Machine-learning estimates, not calculations

When H in an interstitial position neighboring a substitutional Sr impurity at the B site in c-boron nitride is calculated with estimated HSE06, the complex binding energy (energy released on pairing) for neutral pair from neutral constituents is 5.07 eV.
We ran estimated HSE06 on Na on Ga's site next to Sn on Ga's site in wurtzite GaN in P63mc and found that its complex binding energy (energy released on pairing) for n-type limit, EF = Ec is 0.91 eV.
We ran ML-predicted HSE06 on Cr in an interstitial position neighboring P on the In site in InP (indium phosphide) and found that its complex binding energy (energy released on pairing) for (P(In)–Cr(i))[0] formed from P(In)[0] + Cr(i)[0] is 1.21 eV.
We ran ML-HSE06 on Li in an interstitial position neighboring O on the Zn site in ZnO (zinc oxide) and found that its complex binding energy (energy released on pairing) for (O(Zn)–Li(i))[0] formed from O(Zn)[-] + Li(i)[+] is 1.8 eV.
We ran ML-predicted HSE06 on Sc on Si's site next to interstitial Be in 4H-SiC in P63mc and found that its complex binding energy (energy released on pairing) for (Sc(Si)–Be(i))[+] formed from Sc(Si)[-] + Be(i)[2+] is 1.96 eV.
We ran ML-estimated HSE06 on a substitutional Ta impurity at the Ga site neighboring a substitutional B impurity at the Ga site in β-gallium(III) oxide and found that its complex binding energy (energy released on pairing) for neutral pair from neutral constituents is 0.27 eV.
We ran ML-predicted HSE06 on O in an interstitial position neighboring a H substitutional in Si (silicon) and found that its complex binding energy (energy released on pairing) for neutral pair from neutral constituents is 0.95 eV.
When Na on Ti's site next to a vacancy of Ti in anatase TiO2 in I41/amd is calculated with estimated HSE06, the complex binding energy (energy released on pairing) for (Na(Ti)–Va(Ti))[7-] formed from Na(Ti)[3-] + Va(Ti)[4-] is -0.76 eV.
When Cr in an interstitial position neighboring a vacant Hf site in baddeleyite-type hafnia is calculated with estimated HSE06, the complex binding energy (energy released on pairing) for (Va(Hf)–Cr(i))[-] formed from Va(Hf)[4-] + Cr(i)[3+] is 5.46 eV.
We ran ML-estimated HSE06 on a vacant Mo site neighboring a substitutional N impurity at the S site in molybdenite (molybdenum disulphide) in P6_3/mmc, no. 194 and found that its complex binding energy (energy released on pairing) for neutral pair from neutral constituents is 0.45 eV.
We ran estimated HSE06 on O in an interstitial position neighboring a substitutional Na impurity at the Si site in beta-silicon nitride in P6_3/m, no. 176 and found that its complex binding energy (energy released on pairing) for (Na(Si)–O(i))[-] formed from Na(Si)[-] + O(i)[0] is 1.65 eV.
We ran ML-estimated HSE06 on Na in an interstitial position neighboring a substitutional Si impurity at the Ga site in GaP (gallium phosphide) and found that its complex binding energy (energy released on pairing) for p-type limit, EF = Ev is -0.41 eV.
We ran surrogate HSE06 on a substitutional Re impurity at the Ca site neighboring a substitutional Ga impurity at the Ca site in fluorite calcium fluoride and found that its complex binding energy (energy released on pairing) for EF = Ev + Eg/2 is 0.07 eV.
When a substitutional Mg impurity at the In site neighboring a substitutional Cd impurity at the In site in CuAu-I ordered In0.5Ga0.5As (an ordered alloy) is calculated with ML-estimated HSE06, the complex binding energy (energy released on pairing) for EF = Ev + Eg/2 is -0.3 eV.
We ran estimated HSE06 on Be on W's site next to C on W's site in 2H-WSe2 in P63/mmc and found that its complex binding energy (energy released on pairing) for (Be(W)–C(W))[0] formed from Be(W)[0] + C(W)[0] is 0.7 eV.
We ran surrogate HSE06 on Li in an interstitial position neighboring a substitutional Ba impurity at the Ga site in monoclinic InGaZnO4 (IGZO) in P2/m, no. 10 (an ordered alloy) and found that its complex binding energy (energy released on pairing) for EF = Ev + Eg/2 is 0.61 eV.
When Co in an interstitial position neighboring a substitutional F impurity at the As site in GaAs (gallium arsenide) is calculated with ML-predicted HSE06, the complex binding energy (energy released on pairing) for (F(As)–Co(i))[3+] formed from F(As)[2+] + Co(i)[+] is -0.38 eV.
We ran ML-predicted HSE06 on H in an interstitial position neighboring an Ag substitutional in cubic C (carbon) in Fd-3m, no. 227 and found that its complex binding energy (energy released on pairing) for (Ag(C)–H(i))[-] formed from Ag(C)[-] + H(i)[0] is 3.47 eV.
When a substitutional Sn impurity at the Zn site neighboring a substitutional Re impurity at the Zn site in zinc-blende ZnS is calculated with estimated HSE06, the complex binding energy (energy released on pairing) for (Re(Zn)–Sn(Zn))[0] formed from Re(Zn)[0] + Sn(Zn)[0] is 0.44 eV.
We ran estimated HSE06 on a substitutional Sc impurity at the Ge site neighboring a substitutional N impurity at the O site in alpha-quartz germania in P3_121, no. 152 and found that its complex binding energy (energy released on pairing) for (N(O)–Sc(Ge))[0] formed from N(O)[0] + Sc(Ge)[0] is 1.21 eV.
We ran ML-predicted HSE06 on Mg on Al's site next to Mo on Al's site in wurtzite AlN in P63mc and found that its complex binding energy (energy released on pairing) for (Mg(Al)–Mo(Al))[+] formed from Mg(Al)[-] + Mo(Al)[2+] is 1.06 eV.
When a substitutional Sb impurity at the Zr site neighboring a substitutional Ga impurity at the Zr site in monoclinic zirconium dioxide is calculated with ML-HSE06, the complex binding energy (energy released on pairing) for (Ga(Zr)–Sb(Zr))[0] formed from Ga(Zr)[-] + Sb(Zr)[+] is 0.42 eV.
When a substitutional Y impurity at the Ga site neighboring a substitutional Y impurity at the Ga site in GaSb (gallium antimonide) is calculated with ML-estimated HSE06, the complex binding energy (energy released on pairing) for n-type limit, EF = Ec is -0.09 eV.
When a substitutional La impurity at the Hf site neighboring a substitutional Ge impurity at the Si site in tetragonal HfSiO4 (hafnium silicate) in I4_1/amd, no. 141 is calculated with surrogate HSE06, the complex binding energy (energy released on pairing) for p-type limit, EF = Ev is -0.28 eV.
When a substitutional Hf impurity at the La site neighboring a substitutional C impurity at the O site in hexagonal lanthana is calculated with estimated HSE06, the complex binding energy (energy released on pairing) for (C(O)–Hf(La))[3-] formed from C(O)[2-] + Hf(La)[-] is 0.38 eV.
We ran estimated HSE06 on a substitutional Y impurity at the In site neighboring a substitutional Ca impurity at the In site in bixbyite indium(III) oxide in Ia-3, no. 206 and found that its complex binding energy (energy released on pairing) for (Ca(In)–Y(In))[-] formed from Ca(In)[-] + Y(In)[0] is 0.01 eV.
We ran surrogate HSE06 on Li in an interstitial position neighboring a substitutional B impurity at the Al site in alpha-aluminum oxide and found that its complex binding energy (energy released on pairing) for (B(Al)–Li(i))[2+] formed from B(Al)[+] + Li(i)[+] is 0.24 eV.
When a substitutional Ta impurity at the Sn site neighboring a substitutional P impurity at the O site in romarchite (tin monoxide) is calculated with surrogate HSE06, the complex binding energy (energy released on pairing) for (P(O)–Ta(Sn))[0] formed from P(O)[-] + Ta(Sn)[+] is 0.46 eV.
We ran surrogate HSE06 on N in an interstitial position neighboring a vacant O site in α-beryllium oxide and found that its complex binding energy (energy released on pairing) for (Va(O)–N(i))[0] formed from Va(O)[+] + N(i)[-] is 3.63 eV.
When Li on Zn's site next to O on Te's site in ZnTe in F-43m is calculated with ML-predicted HSE06, the complex binding energy (energy released on pairing) for n-type limit, EF = Ec is 0.56 eV.
When Mn in an interstitial position neighboring a substitutional Ga impurity at the Si site in zinc-blende Si0.5Ge0.5 (an ordered alloy) is calculated with ML-predicted HSE06, the complex binding energy (energy released on pairing) for n-type limit, EF = Ec is 0.2 eV.
We ran ML-estimated HSE06 on a substitutional Zn impurity at the Si site neighboring O on the N site in sinoite (disilicon dinitride oxide) and found that its complex binding energy (energy released on pairing) for (O(N)–Zn(Si))[3-] formed from O(N)[-] + Zn(Si)[2-] is -0.66 eV.